Machine-learning estimates, not calculations

According to ML-estimated HSE06, one Sn atom in place of a host Hf atom and one N atom in an interstitial position on neighbouring sites in monoclinic HfO2 (P21/c) has a neutral-state association energy of 0.17 eV.

According to ML-estimated HSE06, the Be_Hf-V_O pair in Hf0.5Zr0.5O2 in hafnia's polar orthorhombic form, with Hf and Zr in alternate (001) planes has a binding energy (positive if they attract) (between neutral defects) of 7.07 eV.

According to surrogate HSE06, the Si-on-Al substitution as a nearest neighbour of a single Sr atom replacing Al in wurtzite AlN has a complex binding energy with E_F at the conduction band's bottom of 0.62 eV.

According to estimated HSE06, the Li_Al-Ta_Al pair in α-Al2O3 (R-3c) has a binding energy of the pair in charge state +1 of 1.42 eV.

According to ML-predicted HSE06, the Mo_Zr substitutional defect in the first coordination shell of P substituting for O in baddeleyite (ZrO2) has a neutral complex dissociation energy of 1.94 eV.

According to surrogate HSE06, the Al_Si-Ge_Si complex in 3C-SiC (F-43m) has a binding energy for Al_Si(-1) + Ge_Si(0) → Al_Si–Ge_Si(-1) of -0.07 eV.